Surrogate-model predictions

When AgMg(110) in contact with corundum-structured Al2O3(01−12) is calculated with estimated r2SCAN+rVV10 (remark: this method failed a lab check: a work of adhesion's change between two substrates), the separation work is 1.2 J m⁻².
We ran estimated r2SCAN+rVV10 on hexagonal AlTi4N3(0001)/monoclinic Ga4GeO8(001) (remark: this method failed a lab check: work of separation) and found that its ideal work of separation (W_sep) is 4.2 J m⁻².
We ran estimated r2SCAN+rVV10 on I4/mmm SrGa4(101) on Pm-3m HoRh(111) and found that its ideal work of separation (W_sep) is 3.1 J m⁻².
When cubic ZrRh3(100)/cubic TiW(100) [bcc (100)] is calculated with estimated r2SCAN+rVV10, the ideal work of separation (W_sep) is 5.7 J m⁻².
When cubic Ni3Si(111)/cubic PbSe(111) is calculated with estimated r2SCAN+rVV10 (remark: this method failed a lab check: work of separation), the ideal work of separation (W_sep) is 1.1 J m⁻².
When W(110) [Pm-3n]/hexagonal CdSe(11-20) is calculated with estimated r2SCAN+rVV10 (remark: this method failed a lab check: work of separation), the ideal work of separation (W_sep) is 2.2 J m⁻².
When P-6m2 NbN(10-12) on P4/mmm CoPt(100) is calculated with estimated r2SCAN+rVV10, the ideal work of separation (W_sep) is 4.3 J m⁻².
We ran estimated r2SCAN+rVV10 on cubic NdMg2(111)/cubic Tl2PtCl6(111) (remark: this method failed a lab check: work of separation) and found that its ideal work of separation (W_sep) is 2.2 J m⁻².
When Co(0001) in contact with Sr-terminated SrSnO3(010) is calculated with estimated r2SCAN+rVV10 (remark: this method failed a lab check: a work of adhesion's change between two substrates), the separation work is 1.1 J m⁻².
We ran estimated r2SCAN+rVV10 on cubic Al(100)/cubic ZnSe2(100) (remark: this method failed a lab check: work of separation) and found that its ideal work of separation (W_sep) is 1.7 J m⁻².
When rhombohedral BaSiF6(11-20)/trigonal Pd3P2S8(0001) is calculated with estimated r2SCAN+rVV10, the ideal work of separation (W_sep) is 0.1 J m⁻².
We ran estimated r2SCAN+rVV10 on tetragonal Ta2Se(001)/hexagonal Zr(0001) and found that its ideal work of separation (W_sep) is 1.9 J m⁻².